Rough figures, taken from calculations and perturbed at random

| crystal | system | theory | pairing energy (W(Hf)^{2+} + Zr(Hf)^{0} ⇌ (W(Hf)–Zr(Hf))^{2+}, isolated defects minus complex) [eV] |
|---|---|---|---|
| monoclinic hafnium dioxide | W(Hf)-Zr(Hf) pair | approximate DFT-HSE06 | 0.14 |